crystal & symmetry & case & theory & remark & result \\
\hline
Sb3AsS6 & Pmc2_1 & point defect H_i & an ML model of the study of a defect (r²SCAN+rVV10, against HSE06's band edges) & further charges may be stable & defect formation enthalpy at mid-gap E_F under the growth conditions most favourable to the defect 0.35 eV \\
Pd3Pb on InGaAs2(001) & - & - & ML-r2SCAN & - & interfacial energy 0.33 J m-2 \\
non-crystalline Si25P35Ti40 & - & - & ML-r²SCAN+rVV10 & a learned potential made the glass & material density 4.14 g/cm^3 \\
amorphous Hf81Ta19 oxide & - & - & ML-r²SCAN+rVV10 & a learned potential made the glass & tensile modulus 142 GPa \\
Pd2Si(10-10)/In4Sn3O12(01-1) Schottky contact & - & - & ML-r²SCAN+rVV10 with HSE06 band edges & this method failed a lab check & Schottky barrier to the conduction band -0.42 eV \\
In(101) deposited on Sc2O3(110) (bixbyite type) & - & - & ML-r²SCAN+rVV10 with HSE06 band edges & - & Schottky barrier to the conduction band 1.93 eV \\
Zr2V2W5O24 & R3 & - & ML-r2SCAN & - & static relative permittivity 15.0 \\
Sr24Hf3SiO32 & Pm-3m & - & ML-r2SCAN & - & high-frequency dielectric constant ε_∞ (r2SCAN) 3.33 \\
Mg8In2Se & P4/mmm & - & ML-r2SCAN & - & enthalpy of formation -0.25 eV atom⁻¹ \\
AgCa2GaTe4 & I-42m & point defect Co_i & an ML model of the study of a defect (r²SCAN+rVV10, against HSE06's band edges, with one trapped carrier's self-interaction removed) & further charges may be stable & defect formation enthalpy at mid-gap E_F under the growth conditions most favourable to the defect 1.77 eV \\
Rb2TiO3 & P2_1 & - & ML-r²SCAN+U & - & predicted E_gap 4.35 eV \\
non-crystalline 68.1Ta2O5-31.9HfO2 (mol%) & - & - & ML-r2SCAN & a learned potential made the glass & dielectric constant κ (static) 18.5 \\
Ca20Te5S9O6 & P2/c & - & ML-r²SCAN+rVV10 & - & electron effective mass m* 0.64 mₑ \\
BaSiBi & P-1 & - & ML-r2SCAN & - & ω_p 2.36 eV \\
amorphous Ge21Sb13Si13Te42Se11 & - & - & an ML model of a learned potential & - & mass density ρ_m 4.90 g/cm^3 \\
ScIr6Ge4 & R-3m & - & ML-r²SCAN, quasi-harmonic to first order & - & r²SCAN orientation-averaged coefficient of linear thermal expansion at 300 K 8.5 ×10⁻⁶ K⁻¹ \\
I4/mmm Rb2HgO2(110) on R-3m KLaO2(0001) & - & - & ML-r²SCAN+rVV10 with HSE06 band edges & - & valence band discontinuity ΔE_v (positive if higher in Rb2HgO2) -1.44 eV \\
amorphous Mg87Nb13 oxide & - & - & ML-r²SCAN with HSE06's shift & a learned potential made the glass; this method failed a lab check & predicted optical band gap (Tauc) 4.43 eV \\
TiC(100)/LaSF(001) Schottky contact, lattice match 2 & - & - & ML-r²SCAN+rVV10 with HSE06 band edges & this method failed a lab check & Schottky barrier to the conduction band 0.13 eV \\
Ba3Er4Ga2O12 & R-3m & - & ML-r²SCAN+rVV10 & - & B_0 138 GPa \\
CeAcBeN3 & P2_1/m & beryllium–nitrogen anti-site defect pair, charge: 0 & ML-r2SCAN & - & energy cost of swapping two nearby atoms 3.37 eV \\
Si3BP4Se7 & I222 & point defect Cl_Se & ML-HSE06 & further charges may be stable & (+/0) defect level above the top of the valence band 0.95 eV \\
Sr3Ag2Bi2Pd3 & P4mm & - & ML-r2SCAN & - & B_0 54 GPa \\
SrTe(100) on a NbFeSb(100) substrate & - & - & ML-r²SCAN+rVV10 & this method failed a lab check & interfacial work of separation 1.31 J m-2 \\